Approximate values from a learned model for real and hypothetical materials.

With ML-DFT-r2SCAN, we obtain for B2RhO [Amm2] a r2SCAN plasma frequency of 4.15 eV.
Calculations on crystalline Nb3VC4 on amorphous Al2O3 with ML-DFT-r2SCAN (remark: a learned potential made the glass; this method failed a lab check) yield an effective gate work function φm,eff of 4.12 eV.
With ML-DFT-r2SCAN, we obtain for Ba20C11 [Amm2] a bulk elastic modulus of 13.7 GPa.
Calculations on a-Ge–As–S (16 at.% Ge, 42 at.% As and 42 at.% S) with ML-r²SCAN with HSE06's shift (remark: a learned potential made the glass; this method failed a lab check) yield a predicted E_Tauc of 1.55 eV.
With ML-r²SCAN+rVV10, we obtain for 2L-Co(SH)2 (remark: this method failed a lab check) a work of adhesion of 0.487 J/m^2.
With ML-DFT-r2SCAN, we obtain for crystalline TaC on amorphous HfSiO4 (remark: a learned potential made the glass; this method failed a lab check) an effective gate work function φm,eff of 4.24 eV.
With ML-r²SCAN with hybrid band edges, we obtain for amorphous Si0.7Al0.3O1.59N0.18 on InAs (remark: a learned potential made the glass; this method failed a lab check) a ΔEc (barrier for electrons) of 4.74 eV.
With ML-r²SCAN+rVV10, we obtain for P14H16O4S [P-1] an electron band mass of 3.7 mₑ.
Calculations on the rhombohedral CaPtF6 (01-12)/emplectite BiCuS2 (001) heterojunction with ML-r²SCAN+rVV10 with HSE06 band edges yield a valence band step from BiCuS2 to CaPtF6 of -3.00 eV.
With ML-r²SCAN+rVV10, we obtain for monolayer ZrSe2 on Os(10-10) a rigid work of separation of 1.67 J/m^2.
Calculations on Fe_{Ga} in AlGaP2 [P-4m2] with ML-DFT-HSE06 (remark: further charges may be stable) yield a (-1/0) charge transition level above the VBM of 0.90 eV.
Calculations on WPb2CaO6 [P2_1/c] with ML-DFT-HSE06 yield a predicted E_gap of 3.35 eV.
With ML-r²SCAN+U+rVV10, we obtain for Mo3Ni2TlCsO12 [P2_13] (remark: without LO-TO splitting) a highest-frequency Γ mode without LO–TO splitting of 961 cm^-1.
With an ML model of a learned potential, we obtain for a-Si-Mg-Ti-O-N (cation ratio Si:Mg:Ti = 83:11:6, N/(N+O) = 0.33) a density of 2.65 g/cm^3.
Calculations on body-centered tetragonal In (101) on a trigonal CaMg2As2 (0001) substrate with ML-r²SCAN+rVV10 (remark: this method failed a lab check) yield an interfacial work of separation of 0.77 J/m^2.
Calculations on Sr2YPbN [Cmmm] with ML-r²SCAN+rVV10 yield a ΔEf of -1.04 eV atom⁻¹.
Calculations on a-YTaOx (Y:Ta = 75:25) with ML-r²SCAN with HSE06's shift (remark: a learned potential made the glass; this method failed a lab check) yield a predicted E_Tauc of 5.11 eV.
Calculations on the a-SiO2/a-HfO2 heterostructure with a ternary oxide interlayer of 75 cation% Ce and 25 cation% Ge with ML-DFT-r2SCAN (remark: a learned potential made the glass; this method failed a lab check; the HfO2 is largely crystalline) yield a Vt shift of -0.467 V.
Calculations on FePt3Se8 [R-3] with ML-DFT-r2SCAN yield a Drude plasma energy ħΩ_p of 1.58 eV.
With an ML model of a learned potential, we obtain for amorphous Ge18Sb22As54S6 a density of 5.06 g/cm^3.
Calculations on P migration by the interstitial mechanism in Na8TiP4 [Fd-3m] (charge: 2, path: the easiest) with ML-r²SCAN on a learned potential's paths yield an activation energy for migration of 0.79 eV.
With ML-DFT-r2SCAN, we obtain for In2Mg3Sc3 [P31m] a bulk elastic modulus of 58 GPa.
Calculations on Cr3P2O8 [P2_1/c] with ML-r²SCAN+U yield an elastic shear modulus of 44.6 GPa.
Calculations on Pt2Zn3Al6S16 [P321] (at T = 300 K) with ML-DFT-r2SCAN yield a lattice thermal conductivity κ_pure of isotopically pure material of 8.2 W/(m K).